Machine-learning estimates, not calculations

estimated HSE06 run on 3C-carborundum, defect pair of a C-on-Si antisite defect and a Te-on-C substitution finished: pair binding energy (positive = bound) for EF at the VBM = 1.23 eV
ML-HSE06 run on monoclinic hafnium dioxide (P21/c, monoclinic), defect pair of a P-on-Hf substitution and a Sr-on-Hf substitution finished: pair binding energy (positive = bound) for (P_{Hf}–Sr_{Hf})⁺ formed from P_{Hf}⁺ + Sr_{Hf}⁰ = 1.4 eV